Estimated by a model fitted to DFT

According to ML-estimated HSE, a defect pair of a phosphorus-on-hafnium substitution and a beryllium-on-hafnium substitution in orthorhombic HfO2 (space group No. 29) (remark: shallow levels aren't counted) has a transition level above valence band (-1/-3) of 4.5 eV.
According to estimated HSE, a defect pair of a tin-on-aluminum substitution and a silicon-on-aluminum substitution in corundum (Al2O3) has a binding energy (positive if they attract) (Si_Al(+1) + Sn_Al(+1) → Si_Al–Sn_Al(+2)) of -0.4 eV.